Output of a DFT surrogate.

We ran ML-r2SCAN+U on TiMn2Fe2GeO10 (space group P-1) and found that its estimated Eg is 1.20 eV.